Rough figures, taken from calculations and perturbed at random.

In the case of substitutional Sn on Ge or Si sites at the Ge/Si(001) interface (incorporated dose: 1.69x10^14 at/cm2), the partition energy (inside Ge less inside Si) from approximate r²SCAN is -0.01 eV.
The entry for Zn_i migration in orthorhombic disilicon dinitride oxide (net charge 0) records the approximate r²SCAN migration barrier (along [0 0 1]) as about 0.23 eV.
At the approximate r2SCAN+rVV10 level, the unrelaxed work of separation for the NbC (100)/TiS3 monolayer contact (remark: the sheet didn't stay whole) is 0.69 J/m².
For the Nb–Y complex (Nb_Zr–Y_Zr) in monoclinic zirconia (No. 14), the binding energy (positive if they attract) (Nb_Zr(0) + Y_Zr(-1) → Nb_Zr–Y_Zr(-1)) expected from approximate r²SCAN is about -0.34 eV.
